Approximate values: calculated results with some random noise added.

For a complex of silicon on the boron site and silicon on the boron site in cubic boron arsenide, we find the approximate HSE06 trap depth E$_{c}$ − E$_{t}$ (+1/+2) to be about -0.3 eV.
With approximate HSE06, the trap depth E$_{c}$ − E$_{t}$ (0/+2) for N on O's site next to interstitial H in HfO2 (Pca21) is about 4.64 eV.
Q: What is the approximate HSE06 trap depth E$_{c}$ − E$_{t}$ (0/+2) for a complex of carbon on the gallium site and fluorine on the nitrogen site in gallium nitride (GaN)? A: 0.7 eV.
For reference, the approximate HSE06 trap depth E$_{c}$ − E$_{t}$ (−1/0) for C on O's site next to Sr on Hf's site in HfZrO4 (Pc, an ordered alloy) is 1.8 eV.
